# Approximate values from a learned model for materials that may not exist (not first-principles results)

Formula; Space group; System; Theory; Remark; Result
tetragonal NdVO4; -; substitutional chromium impurity at the vanadium site (Cr_V), in the growth regime where the defect forms most readily; ML-r²SCAN with HSE06 band edges; further charges may be stable; ΔH_f (E_F = E_VBM + E_g/2) -0.44 eV
HoBi2O4Cl; P4/mmm; Bi vacancy, in the growth that favours it most; ML-r²SCAN with HSE06 band edges; further charges may be stable; ΔH_f (E_F = E_VBM + E_g/2) 3.59 eV
matlockite-type NdOCl; -; oxygen vacancy (V_O), in the growth regime where the defect forms most readily; ML-r²SCAN with HSE06 band edges; further charges may be stable; ΔH_f (E_F = E_VBM + E_g/2) -1.39 eV
InAlSb2; P-4m2, tetragonal; In-site Nd; an ML model of the study of a defect (r²SCAN+rVV10, against HSE06's band edges); further charges may be stable; formation energy of the defect with the Fermi level at mid-gap, under growth conditions that favour it 2.15 eV
NaHF2; I4/mcm; hydrogen vacancy (V_H), in the growth regime where the defect forms most readily; ML-r²SCAN with HSE06 band edges; further charges may be stable; ΔH_f (E_F = E_VBM + E_g/2) -0.49 eV
LuTaO4; I41/a; substitutional carbon impurity at the oxygen site (C_O), in the growth regime where the defect forms most readily; ML-r²SCAN with HSE06 band edges; further charges may be stable; ΔH_f (E_F = E_VBM + E_g/2) 3.56 eV
HgMgSe2; Pna21; substitutional nitrogen impurity at the selenium site (N_Se), in the growth regime where the defect forms most readily; ML-r²SCAN with HSE06 band edges; further charges may be stable; ΔH_f (E_F = E_VBM + E_g/2) 3.39 eV
Sc3Be3Ag3Ge2S11; P-1; antisite scandium on the beryllium sublattice (Sc_Be), in the growth regime where the defect forms most readily; ML-r²SCAN with HSE06 band edges; further charges may be stable; ΔH_f (E_F = E_VBM + E_g/2) 1.28 eV